Estimated by a model fitted to DFT

Crystal & Symmetry & System & Method & Remark & Result \\
\hline
ferroelectric orthorhombic hafnium dioxide & - & W-on-Hf substitution next to a Lu-on-Hf substitution & ML-predicted HSE06 & - & E$_{bind}$ for Fermi energy at mid-gap (positive = bound) 0.42 eV \\
beta-Si3N4 & P63/m & Al on Si's site next to In on Si's site & ML-estimated HSE06 & shallow levels aren't counted & transition level ε(0/−) measured from the VBM 0.61 eV \\
beta-gallia & C2/m, #12 & Ge-on-Ga substitution next to a B-on-Ga substitution & surrogate HSE06 & shallow levels aren't counted & transition level ε(2+/+) measured from the VBM 0.29 eV \\
zinc-blende ZnTe & - & Nb-on-Zn substitution next to a Lu-on-Zn substitution & surrogate HSE06 & shallow levels aren't counted & transition level ε(+/0) measured from the VBM 1.51 eV \\
ZrSiO4 & I41/amd & La on Si's site next to Zn on Zr's site & surrogate HSE06 & shallow levels aren't counted & transition level ε(+/0) measured from the VBM 0.86 eV \\
cubic yttrium(III) oxide & Ia$\bar{3}$, #206 & Mn in an interstitial position next to an Al-on-Y substitution & estimated HSE06 & - & E$_{bind}$ for neutral defects (positive = bound) 0.68 eV \\
wurtzite aluminium nitride & P6$_3$mc, #186 & Mn-on-Al substitution next to an As-on-Al substitution & ML-estimated HSE06 & - & E$_{bind}$ for neutral defects (positive = bound) 1.72 eV \\
zinc-blende cadmium(II) telluride & F$\bar{4}$3m, #216 & $\mathrm{Cr_{i}}$ migration, q=+3 & ML-estimated r2SCAN & - & migration barrier 0.94 eV \\
SiGe & F-43m & Mn migration by the interstitial mechanism, ordered zinc-blende, charge +2 & estimated r2SCAN & - & migration barrier 0.74 eV \\
monoclinic zirconium oxide & P2$_1$/c, #14 & Ge-on-Zr substitution next to a Cd-on-Zr substitution & surrogate HSE06 & shallow levels aren't counted & transition level ε(0/−) measured from the VBM 1.3 eV \\
2H-MoS2 & P63/mmc & B on Mo's site next to Se on S's site & surrogate HSE06 & - & E$_{bind}$ for $\mathrm{B_{Mo}}$′′ + $\mathrm{Se_{S}}^{×}$ → ($\mathrm{B_{Mo}}$-$\mathrm{Se_{S}}$)′′ (positive = bound) 0.15 eV \\
cubic indium sesquioxide & - & S-on-O substitution next to a Ge-on-In substitution & surrogate HSE06 & shallow levels aren't counted & transition level ε(7+/5+) measured from the VBM 0.41 eV \\
rock-salt magnesia & - & Se-on-O substitution next to a Ge-on-Mg substitution & surrogate HSE06 & - & E$_{bind}$ for neutral defects (positive = bound) 0.71 eV \\
2H-tungsten(IV) selenide & - & W vacancy next to an As-on-Se substitution & surrogate HSE06 & - & E$_{bind}$ for $\mathrm{As_{Se}}$′ + $\mathrm{V_{W}}$′′ → ($\mathrm{As_{Se}}$-$\mathrm{V_{W}}$)′′′ (positive = bound) -0.38 eV \\
α-aluminium oxide & R$\bar{3}$c, #167 & O vacancy next to a Te-on-O substitution & ML-predicted HSE06 & shallow levels aren't counted & transition level ε(−/2−) measured from the VBM 7.64 eV \\
A-lanthanum(III) oxide & - & Cl-on-O substitution next to a C-on-O substitution & ML-estimated HSE06 & shallow levels aren't counted & transition level ε(−/2−) measured from the VBM 5.2 eV \\
wurtzite gallium(III) nitride & P6$_3$mc, #186 & Na in an interstitial position next to a Se-on-N substitution & ML-HSE06 & - & E$_{bind}$ for $\mathrm{Se_{N}}^{•}$ + $\mathrm{Na_{i}}^{•}$ → ($\mathrm{Se_{N}}$-$\mathrm{Na_{i}}$)$^{••}$ (positive = bound) -0.35 eV \\
zinc-blende gallium(III) arsenide & - & Cu in an interstitial position next to a Si-on-Ga substitution & estimated HSE06 & shallow levels aren't counted & transition level ε(2+/0) measured from the VBM 0.88 eV \\
cuprite dicopper oxide & - & Ni in an interstitial position next to a Sn-on-Cu substitution & ML-HSE06 & - & E$_{bind}$ for $\mathrm{Sn_{Cu}}^{×}$ + $\mathrm{Ni_{i}}^{×}$ → ($\mathrm{Sn_{Cu}}$-$\mathrm{Ni_{i}}$)$^{×}$ (positive = bound) 0.36 eV \\
alpha-quartz silicon dioxide & P3$_2$21, #154 & Se-on-O substitution next to a B-on-Si substitution & ML-HSE06 & shallow levels aren't counted & transition level ε(0/−) measured from the VBM 3.64 eV \\
quartz-type germanium oxide & - & S-on-O substitution next to a N-on-O substitution & ML-HSE06 & - & E$_{bind}$ for $\mathrm{N_{O}}^{•}$ + $\mathrm{S_{O}}^{••}$ → ($\mathrm{N_{O}}$-$\mathrm{S_{O}}$)$^{•••}$ (positive = bound) 1.27 eV \\
4H-carborundum & - & Bi-on-Si substitution next to an As-on-C substitution & ML-predicted HSE06 & - & E$_{bind}$ for $\mathrm{As_{C}}^{•}$ + $\mathrm{Bi_{Si}}$′ → ($\mathrm{As_{C}}$-$\mathrm{Bi_{Si}}$)$^{×}$ (positive = bound) 0.54 eV \\
HfZrO4 & Pc & Ba migration by the interstitial mechanism, ordered ferroelectric, charge +2 & ML-HSE06 & - & migration barrier 1.89 eV \\
rhombohedral lithium metatantalate & R3c, #161 & $\mathrm{Au_{i}}$ migration, q=+1 & ML-predicted HSE06 & - & migration barrier 1.61 eV \\
rutile stannic oxide & - & Li-on-Sn substitution next to an Al-on-Sn substitution & ML-HSE06 & - & E$_{bind}$ for $\mathrm{Al_{Sn}}$′ + $\mathrm{Li_{Sn}}^{×}$ → ($\mathrm{Al_{Sn}}$-$\mathrm{Li_{Sn}}$)′ (positive = bound) 0.86 eV \\
CuAu-type InGaAs$_2$ & - & Si-on-In substitution next to a Mg-on-In substitution, long-range-ordered alloy & ML-predicted HSE06 & - & E$_{bind}$ for neutral defects (positive = bound) 0.9 eV \\
wurtzite zinc(II) oxide & - & O on the Zn site next to an As-on-O substitution & ML-estimated HSE06 & - & E$_{bind}$ for $\mathrm{As_{O}}$′ + $\mathrm{O_{Zn}}^{×}$ → ($\mathrm{As_{O}}$-$\mathrm{O_{Zn}}$)′ (positive = bound) 2.5 eV \\
c-boron nitride & - & O-on-N substitution next to a Ca-on-B substitution & ML-predicted HSE06 & - & E$_{bind}$ for neutral defects (positive = bound) 6.78 eV \\
bixbyite scandium(III) oxide & - & Hf-on-Sc substitution next to a C-on-O substitution & ML-estimated HSE06 & - & E$_{bind}$ for $\mathrm{C_{O}}^{••••••}$ + $\mathrm{Hf_{Sc}}^{•}$ → ($\mathrm{C_{O}}$-$\mathrm{Hf_{Sc}}$)$^{•••••••}$ (positive = bound) -1.74 eV \\
wurtzite beryllia & - & N in an interstitial position next to a Li-on-Be substitution & ML-HSE06 & shallow levels aren't counted & transition level ε(0/−) measured from the VBM 3.74 eV \\
rock-salt titanium mononitride & Fm$\bar{3}$m, #225 & Pd–vacancy pair moving on the N sublattice & estimated r2SCAN & - & migration barrier 3.37 eV \\
sinoite (disilicon dinitride oxide) & - & vanadium in an interstitial position next to a Mg-on-Si substitution & ML-HSE06 & - & E$_{bind}$ for $\mathrm{Mg_{Si}}^{×}$ + $\mathrm{vanadium_{i}}^{••}$ → ($\mathrm{Mg_{Si}}$-$\mathrm{vanadium_{i}}$)$^{••}$ (positive = bound) 3 eV \\